Estimates for ideal, clean interfaces

{"compound": "R3m NiS(11-20) on Fm-3m InTe(111)", "method": "ML-estimated r²SCAN+rVV10", "work of separation (WoS) [J/m2]": 1.07}
{"compound": "cubic Si(111)/scheelite-type CaZnF4(112)", "method": "ML-estimated r²SCAN+rVV10", "work of separation (WoS) [J/m2]": 1.84}
{"compound": "Be(0001)/Ti-ended PbTiO3(100) interface", "method": "ML-estimated r²SCAN+rVV10", "remark": "this method failed a lab check: a work of adhesion's change between two substrates", "interfacial cleavage energy [J/m2]": 1.18}
{"compound": "cubic GaAs(110)/rhombohedral Cs2O(0001)", "method": "ML-estimated r²SCAN+rVV10", "work of separation (WoS) [J/m2]": 0.31}
{"compound": "orthorhombic V6Si5(110)/rhombohedral LiTaO3(11-20)", "method": "ML-estimated r²SCAN+rVV10", "remark": "this method failed a lab check: work of separation", "work of separation (WoS) [J/m2]": 1.78}
{"compound": "1T-PtTe2(0001)/bcc W(110)", "method": "ML-estimated r²SCAN+rVV10", "work of separation (WoS) [J/m2]": 2.09}
{"compound": "cubic GeTe(100)/orthorhombic Na2PtO2(001)", "method": "ML-estimated r²SCAN+rVV10", "work of separation (WoS) [J/m2]": 0.39}
{"compound": "rutile RuO2(100)/cubic CoSi(110)", "method": "ML-estimated r²SCAN+rVV10", "work of separation (WoS) [J/m2]": 3.44}